Ce<sub>4</sub>Nb<sub>2</sub>FeSe<sub>6</sub>O<sub>25</sub> (space group P1, No. 1), temp. 300 K | ML-r²SCAN+U | isotopically pure lattice thermal conductivity 1.41 W/mK
Ba<sub>9</sub>Hf<sub>3</sub>ThPdSe<sub>17</sub> (space group C2/m, No. 12), temp. 300 K | ML-r²SCAN+rVV10 | isotopically pure lattice thermal conductivity 0.94 W/mK
Ba<sub>2</sub>CaAs<sub>2</sub> (space group Ibam, No. 72) | ML-r²SCAN+rVV10 | isotopically pure average lattice thermal conductivity at 300 K (r2SCAN, BTE) 1.16 W/mK
Y<sub>2</sub>HgO<sub>4</sub> (space group I4/m, No. 87), temperature: 300 | ML-r2SCAN | isotopically pure average lattice thermal conductivity at 300 K (r2SCAN, BTE) 5.7 W/mK
BeGaSiP<sub>3</sub> (space group P222, No. 16), temperature: 300 | ML-r²SCAN+rVV10 | isotopically pure average lattice thermal conductivity at 300 K (r2SCAN, BTE) 55 W/mK
selenium disulphide (space group C2, No. 5), temp. 300 K | ML-r²SCAN+rVV10 | isotopically pure lattice thermal conductivity 2.29 W/mK
MnInCrS<sub>4</sub> (space group Imma, No. 74), temp. 300 K | ML-r2SCAN | isotopically pure lattice thermal conductivity 9.1 W/mK
CdCN<sub>3</sub>H<sub>6</sub>I<sub>3</sub> (space group Cc, No. 9), temp. 300 K | ML-r2SCAN | isotopically pure lattice thermal conductivity 0.69 W/mK
Fr<sub>2</sub>MgNiP<sub>4</sub> (space group P2<sub>1</sub>/c, No. 14) | ML-r²SCAN+rVV10 | isotopically pure average lattice thermal conductivity at 300 K (r2SCAN, BTE) 1.02 W/mK
SrMgTe<sub>2</sub> (space group R-3m, No. 166), temp. 300 K | ML-r²SCAN+rVV10 | isotopically pure lattice thermal conductivity 2.52 W/mK
Ag<sub>2</sub>ScAuO<sub>4</sub> (space group P-3m1, No. 164), temp. 300 K | ML-r2SCAN | isotopically pure lattice thermal conductivity 16.0 W/mK
Li5ReO6 (space group C2/m), at 300 K | ML-r2SCAN | isotopically pure lattice thermal conductivity 3.7 W/mK
SrFe<sub>2</sub>(SO<sub>3</sub>)<sub>4</sub> (space group P-1, No. 2), temp. 300 K | ML-r²SCAN+U | isotopically pure lattice thermal conductivity 1.65 W/mK
rubidium aluminate (space group Cm, No. 8), temp. 300 K | ML-r2SCAN | isotopically pure lattice thermal conductivity 2.76 W/mK
Ga<sub>3</sub>SbAs<sub>2</sub> (space group Imm2, No. 44), temperature: 300 | ML-r²SCAN+rVV10 | isotopically pure average lattice thermal conductivity at 300 K (r2SCAN, BTE) 25.6 W/mK
BiCoO(PO<sub>4</sub>) (space group P-1, No. 2), temp. 300 K | ML-r²SCAN+U | isotopically pure lattice thermal conductivity 2.95 W/mK
Ca<sub>3</sub>CuO<sub>4</sub> (space group P4/mmm, No. 123) | ML-r2SCAN | isotopically pure average lattice thermal conductivity at 300 K (r2SCAN, BTE) 10.1 W/mK
AgMgLaTe3 (space group Imm2) | ML-r²SCAN+rVV10 | isotopically pure average lattice thermal conductivity at 300 K (r2SCAN, BTE) 0.91 W/mK
Ra<sub>2</sub>NF (space group Fd-3m, No. 227), temp. 300 K | ML-r2SCAN | isotopically pure lattice thermal conductivity 1.37 W/mK
Cu3Ga3Te4Se2 (space group C2) | ML-r²SCAN+rVV10 | isotopically pure average lattice thermal conductivity at 300 K (r2SCAN, BTE) 8.1 W/mK
Li2CO3 (space group P6222) | ML-r2SCAN | isotopically pure average lattice thermal conductivity at 300 K (r2SCAN, BTE) 4.3 W/mK
YAlTeO<sub>6</sub> (space group P312, No. 149), temperature: 300 | ML-r2SCAN | isotopically pure average lattice thermal conductivity at 300 K (r2SCAN, BTE) 13.3 W/mK
calcium perrhenate (space group I-4, No. 82) | ML-r²SCAN+rVV10 | isotopically pure average lattice thermal conductivity at 300 K (r2SCAN, BTE) 1.18 W/mK
SnTa<sub>4</sub>Nb<sub>4</sub>O<sub>21</sub> (space group P-1, No. 2) | ML-r2SCAN | isotopically pure average lattice thermal conductivity at 300 K (r2SCAN, BTE) 2.29 W/mK